Properties predicted by machine learning for materials that may not exist (not first-principles results)

Q: What does ML-r²SCAN give for Cs2TeO2F4 (C2/m)?
A: The density-of-states mass of conduction electrons is 0.87 m₀.

Q: What does ML-r2SCAN+U give for Nd6NbRhO13 (C2/m)?
A: The density-of-states mass of conduction electrons is 5.1 m₀.

Q: What does ML-r2SCAN+rVV10 give for FrScSe₃ (C2/m, #12)?
A: The density-of-states mass of conduction electrons is 2.44 m₀.

Q: What does ML-r2SCAN+rVV10 give for C₁₈H₁₂CuTi₂O₂ (P2₁/c, #14)?
A: The density-of-states mass of conduction electrons is 7.9 m₀.

Task: estimate the ML-r2SCAN+rVV10 result for K₃Na₃CoSe₄ (P2₁/c, #14).
Answer: density-of-states mass of conduction electrons 8.8 m₀

Task: estimate the ML-r²SCAN result for CuReF₆ (P1̄, #2).
Answer: density-of-states mass of conduction electrons 5.5 m₀

Q: What does ML-r2SCAN+rVV10 give for CoBr2 (Pnnm)?
A: The density-of-states mass of conduction electrons is 16.1 m₀.

Task: estimate the ML-r2SCAN+rVV10 result for Na3La5Cl18 (Cm).
Answer: density-of-states mass of conduction electrons 19.5 m₀

Q: What does ML-r2SCAN+rVV10 give for C9H7FeSO3 (P-1)?
A: The density-of-states mass of conduction electrons is 11.1 m₀.

Task: estimate the ML-r2SCAN+U result for Mn₂ZnNi₁₁O₁₆ (P1̄, #2).
Answer: density-of-states mass of conduction electrons 2.33 m₀

Task: estimate the ML-r2SCAN+rVV10 result for Cs₂Fe₂SrTe₄ (C222, #21).
Answer: density-of-states mass of conduction electrons 4.1 m₀

Task: estimate the ML-r2SCAN+U result for Sr₃Zr₃Al₂CrP₉O₃₆ (P2₁, #4).
Answer: density-of-states mass of conduction electrons 15.3 m₀

Task: estimate the ML-r2SCAN+rVV10 result for Rb₂Zr₇CI₁₈ (R3̄, #148).
Answer: density-of-states mass of conduction electrons 5.2 m₀

Q: What does ML-r²SCAN give for CuCa₂(PO₄)₂ (P1̄, #2)?
A: The density-of-states mass of conduction electrons is 16.0 m₀.

Q: What does ML-r²SCAN give for KSmGe₂O₆ (C2/c, #15)?
A: The density-of-states mass of conduction electrons is 0.46 m₀.

Q: What does ML-r²SCAN give for Li₁₁Ta₅O₂₈ (C2/m, #12)?
A: The density-of-states mass of conduction electrons is 5.4 m₀.

Q: What does ML-r²SCAN give for KNa₂Ag₃P₂O₈ (C2/c, #15)?
A: The density-of-states mass of conduction electrons is 0.59 m₀.

Task: estimate the ML-r²SCAN result for La2As3N7 (R32).
Answer: density-of-states mass of conduction electrons 1.53 m₀

Q: What does ML-r2SCAN+rVV10 give for C₁₄H₂₈N₄O₁₈S₂V₂ (P1̄, #2)?
A: The density-of-states mass of conduction electrons is 14.9 m₀.

Q: What does ML-r2SCAN+U give for V₄InNi₈B₃O₂₄ (C2, #5)?
A: The density-of-states mass of conduction electrons is 12.0 m₀.

Task: estimate the ML-r2SCAN+rVV10 result for H₂Ge₂O₃ (R3̄, #148).
Answer: density-of-states mass of conduction electrons 1.53 m₀

Q: What does ML-r²SCAN give for Ba₄Sr₂U₃Cd₃O₁₈ (P4̄m2, #115)?
A: The density-of-states mass of conduction electrons is 32 m₀.

Q: What does ML-r²SCAN give for Na₆OsN₄ (P4₂/nmc, #137)?
A: The density-of-states mass of conduction electrons is 7.1 m₀.

Q: What does ML-r2SCAN+rVV10 give for C₈H₂Tl₅Ta₅O₉ (P1̄, #2)?
A: The density-of-states mass of conduction electrons is 2.21 m₀.

Q: What does ML-r2SCAN+rVV10 give for RbNa3Sr4Br12 (Im-3)?
A: The density-of-states mass of conduction electrons is 0.36 m₀.

Task: estimate the ML-r2SCAN+rVV10 result for In₈As₂Se₉ (P3, #143).
Answer: density-of-states mass of conduction electrons 0.141 m₀

Task: estimate the ML-r²SCAN result for CsAg₂TaO₄ (I4̄2m, #121).
Answer: density-of-states mass of conduction electrons 0.48 m₀

Task: estimate the ML-r2SCAN+rVV10 result for ReMo9I24F4 (P4/mnc).
Answer: density-of-states mass of conduction electrons 6.5 m₀

Task: estimate the ML-r2SCAN+rVV10 result for CuMgHgAlSe₄ (I4̄, #82).
Answer: density-of-states mass of conduction electrons 0.118 m₀

Q: What does ML-r2SCAN+U give for Ag₄FeO₃ (Cc, #9)?
A: The density-of-states mass of conduction electrons is 0.94 m₀.

Q: What does ML-r2SCAN+rVV10 give for GaSi2O3 (R-3m)?
A: The density-of-states mass of conduction electrons is 1.31 m₀.

Task: estimate the ML-r²SCAN result for MgRh₂TeO₆ (R3, #146).
Answer: density-of-states mass of conduction electrons 3.4 m₀